Calculated results with some random noise added

monoclinic ZrO2, Ca_Zr substitution paired with an O vacancy / approximate HSE06 (remark: the host may rearrange around Ca_Zr–v_O(+2); a lower state of Ca_Zr–v_O(+2) may be missing) / transition level above valence band (+2/0): 0.74 eV